Output of a DFT surrogate for possibly hypothetical materials (not calculations):

crystal & symmetry & functional & 12 component of the elastic stiffness tensor in Voigt notation [GPa] \\
\hline
Sr$_{4}$Zn$_{4}$SbAs$_{3}$F$_{4}$ & P-1, triclinic & ML-r2SCAN meta-GGA & 33 \\